Estimated by a model fitted to DFT

Y on Hf's site next to interstitial Li in monoclinic HfO2 was studied in surrogate HSE06 (remark: shallow levels aren't counted), where its energy of the +1/0 transition above the valence band top equals 0.28 eV.